Neural-network predictions for materials that may not exist (not first-principles results).

With ML-r2SCAN+rVV10 shifted to the HSE06 gap, we obtain for N₁₅H₁₅Hf (#176) a refractive index n (λ → ∞) of 1.7.
Calculations on Mo₆YS₈ (#148) with ML-r2SCAN yield a Debye temperature from the mean lattice vibrational frequency of 469 K.
Calculations on Cr₃CaSr₃Na₁₂O₁₉ (#10) (T/K = 300) with ML-r2SCAN yield a 100 × κC/(κP + κC) of 31.
With ML-r2SCAN, we obtain for Pd₂Ca (#227) a localised surface plasmon Q factor (−ε1/ε2) for 633 nm light of 0.5.
With ML-r2SCAN, we obtain for MoTi₅ (#2) a minimum unscreened ħω_p over polarizations of 2.7 eV.
With ML-r2SCAN+rVV10, we obtain for B14H13AsS (P21) an average elastic wave velocity vm of 2.1 km s⁻¹.
With ML-r2SCAN+rVV10 shifted to the HSE06 gap, we obtain for LiAgCl2 (P-4m2) a refractive index at 589 nm (E ⊥ c) of 1.8.
Calculations on AlNi₂Hf₂Sb (#122) with ML-r2SCAN yield a Young's modulus (Y) of 219 GPa.
Calculations on CuPt₄La₂P₃ (#115) with ML-r2SCAN yield a R(650 nm) of 44 %.
Calculations on Ce3Y5P8 (R-3m) with ML-r2SCAN yield a net spin moment of 0.01 μB/atom.
Calculations on the cubic LaSb(100)/cubic CaSe(100) interface with ML-r2SCAN+rVV10 with HSE06 band edges (remark: this method failed a lab check) yield a barrier height ΦBp of 1.6 eV.
With ML-r2SCAN+rVV10 and r2SCAN, we obtain for Ca₂SrS₃ (#164) an infrared intensity sum of 2564 km/mol.